| Compound | Theory | Remark | Interfacial work of separation [J/m2] |
|---|---|---|---|
| Pm-3m LaZn(110) on Fm-3m ZrO2(111) | ML-r2SCAN+rVV10 | this method failed a lab check | 1.37 |